Estimated by a model fitted to DFT

Within estimated HSE06, the I_F-Co_i complex in fluorite CaF2 is found to have a complex binding energy for total charge -1 of 0.84 eV.
Within surrogate HSE06, the first-neighbour pair formed by As occupying one O site and P substituting for Si in zircon-type HfSiO4 is found to have a binding energy (positive if they attract) (Fermi level at the valence band's top) of -1.1 eV.
The Cl_C-O_C pair in β-SiC was studied in estimated HSE06, where its binding energy for Cl_C(+3) + O_C(+2) → Cl_C–O_C(+5) equals -2.24 eV.
Within surrogate HSE06, an extra Li atom between lattice sites immediately neighbouring Mn substituting for Al in wurtzite AlN [P63mc] is found to have a binding energy when E_F lies at mid-gap of 0.9 eV.
Cu at an interstitial site in the first coordination shell of the Cu_i defect in α-quartz SiO2 was studied in ML-estimated HSE06, where its E_B (neutral) equals 3.8 eV.
Substitutional As on the O sublattice next to interstitial Zn in wurtzite ZnO was studied in surrogate HSE06, where its complex binding energy, As_O(+1) + Zn_i(+2) → As_O–Zn_i(+3) equals -0.23 eV.
Within ML-estimated HSE06, Sr on Sn's site next to interstitial Sn in cassiterite (SnO2) is found to have a charge-conserving binding energy for Sr_Sn(-2) + Sn_i(+2) → Sr_Sn–Sn_i(0) of 2.51 eV.
Al on Hf's site next to Na on Hf's site in HfZrO4 [Pc] (an ordered alloy) was studied in ML-estimated HSE06, where its fixed-charge binding energy for Al_Hf(-1) + Na_Hf(-1) → Al_Hf–Na_Hf(-2) equals 0.98 eV.
Within estimated HSE06, a sulfur-for-oxygen substitution paired with the vanadium interstitial in monoclinic O$_{2}$Zr is found to have a pair binding energy for S$_{O}^{0}$ + vanadium$_{i}^{3+}$ → (S$_{O}$-vanadium$_{i}$)$^{3+}$ (positive if bound) of 0.4 eV.
Within estimated HSE06, a complex of the Al vacancy and a Cu atom at an interstitial site in α-Al2O3 is found to have a binding energy (positive if they attract) (Fermi level at mid-gap) of 2.83 eV.
Cl at a site normally held by O and one Sb atom in place of a host Ga atom side by side in beta-Ga2O3 [C2/m] was studied in estimated HSE06, where its stabilization energy of the pair in Cl_O(+1) + Sb_Ga(+2) → Cl_O–Sb_Ga(+3) equals -1.09 eV.
A complex of a Sr_Hf substitution and an extra, interstitial Na atom in monoclinic HfO2 was studied in ML-HSE06, where its binding energy when E_F lies at mid-gap equals 0.66 eV.
Within ML-estimated HSE06, W on Zn's site next to Zr on Zn's site in crystalline InGaZnO4, with Ga and Zn ordered in rows is found to have a binding energy (positive if they attract) (W_Zn(+1) + Zr_Zn(+2) + e⁻ → W_Zn–Zr_Zn(+2)) of -0.11 eV.
Within ML-HSE06, a Si_O substitution beside indium at a titanium site in anatase TiO2 is found to have a neutral-state association energy of 2.59 eV.
Within ML-estimated HSE06, Ge on La's site next to Li on La's site in hexagonal La2O3 is found to have a pair binding energy (Ge_La(+1) + Li_La(+1) → Ge_La–Li_La(+2)) of 0.58 eV.
Within surrogate HSE06, Mo substituting for Si paired with a single H interstitial at nearest-neighbour distance in silicon is found to have a binding energy of the pair in charge state 0 of 1.53 eV.
A complex of a scandium atom occupying a cadmium site and a missing tellurium atom in zinc-blende CdTe was studied in ML-HSE06, where its binding energy associated with Sc_Cd(+1) + v_Te(+2) → Sc_Cd–v_Te(+3) equals -0.65 eV.
A complex of a Li atom at an interstitial site and a Ni interstitial in molybdenite (MoS2) [P63/mmc] was studied in estimated HSE06, where its binding energy (positive if they attract) (Li_i(+1) + Ni_i(0) → Li_i–Ni_i(+1)) equals 0.02 eV.
The 1NN complex of the H_i defect with In substituting for C in C [Fd-3m] was studied in ML-HSE06, where its binding energy (positive if they attract) (In_C(0) + H_i(+1) → In_C–H_i(+1)) equals 1.98 eV.
Cl at an As site paired with Sn replacing a Ga atom in zinc-blende GaAs [F-43m] was studied in estimated HSE06, where its energy lowering upon pairing, Cl_As(0) + Sn_Ga(+1) + 2 e⁻ → Cl_As–Sn_Ga(-1) equals 0.69 eV.
Within ML-estimated HSE06, the 1NN complex of a single Cl atom replacing O with the Ga-on-Sc substitution in cubic Sc2O3 is found to have a binding energy for all-neutral constituents of 1.18 eV.
One Nb atom in place of a host W atom directly beside one Ta atom in place of a host W atom in bulk 2H-WSe2 was studied in ML-estimated HSE06, where its binding energy at E_F = the valence band's top equals -0.2 eV.
Within ML-estimated HSE06, the La_In-Fe_i pair in bixbyite In2O3 is found to have a binding energy of the pair in charge state 0 of 0.14 eV.
A F interstitial paired with interstitial Li in alpha-Ge was studied in surrogate HSE06, where its binding energy for F_i(-1) + Li_i(+1) → F_i–Li_i(0) equals 0.55 eV.